# Neural-network predictions for known or invented materials (not calculations)

Formula; Theory; Interface energy [J/m^2]
PtSb/Ga₂AsP(110) Schottky junction; ML-r²SCAN; 0.60